HfAgBi₂SbO₈ [I4̄, #82], temperature: 300 by ML-DFT (r2SCAN) -> direction-averaged phonon thermal conductivity of the isotopically pure crystal at room temperature from the Boltzmann transport equation with r2SCAN 1.19 W/mK
junction between HgₓCd₁₋ₓTe (x = 0.625) and CdS₁₋ₓTeₓ (x = 0.75), pseudomorphic on CdTe(001) by ML-HSE06 + spin-orbit coupling (remark: this method failed a lab check) -> conduction-band offset (CdS₀.₂₅Te₀.₇₅ minus Hg₀.₆₂₅Cd₀.₃₇₅Te) 0.52 eV
K₂Zr₂O₅ [Pnna, #52] by ML-DFT (r2SCAN) -> shear modulus of elasticity 39.0 GPa
InAsO4 [Cmcm] by ML-DFT (r2SCAN) -> compression modulus 84 GPa
AuTa₂Se₆ [C2/m, #12] by ML-r2SCAN+rVV10 -> E_f -0.65 eV per atom
BaLi₃CuO₃ [R3m, #160] by ML-DFT (r2SCAN) -> compression modulus 74 GPa
Sr₄ZnInN₂ [Amm2, #38] by ML-DFT (r2SCAN) (remark: without LO-TO splitting) -> highest optical phonon frequency at Γ 428 1/cm
Cu₂CdSnTe₄ [I4̄2m, #121] by ML-hybrid DFT (HSE06) -> predicted VBM–CBM gap 0.68 eV
Ac₂Tb₂Mg₂Nb₃Ir₃(0001) slab [P6₃/mmc, #194] by ML-DFT (r2SCAN) -> DFT-r2SCAN adsorption energy of atomic hydrogen -0.88 eV
Cu(111)–BAs(110) interface by ML-r2SCAN+rVV10 with HSE06 band edges -> Schottky barrier height for electrons 1.46 eV
Fm-3m Pd(100) on P42/nmc HfO2(001) by ML-r2SCAN+rVV10 with HSE06 band edges (remark: this method failed a lab check) -> Schottky barrier height for electrons 2.31 eV
Fe5Ni15As8 [P6222], (10-11) surface by ML-r2SCAN+rVV10 -> γ_surf 1.61 J/m2
K₂Ga₄O₇ [P2₁/c, #14] by ML-hybrid DFT (HSE06) -> predicted VBM–CBM gap 4.55 eV
junction between MgₓZn₁₋ₓO (x = 0.1875) and GaN, pseudomorphic on Al₀.₅Ga₀.₅N(101̄0) by ML-HSE06 + spin-orbit coupling (remark: this method failed a lab check) -> conduction-band offset (GaN minus Mg₀.₁₈₇₅Zn₀.₈₁₂₅O) 0.15 eV
LaCa3Sb3 [R-3], (11-26) surface by ML-r2SCAN+rVV10 -> γ_surf 0.69 J/m2
Ag₂CuSbSe₄(111) slab [I4̄2m, #121] by ML-r2SCAN+rVV10 -> γ_surf 0.40 J/m2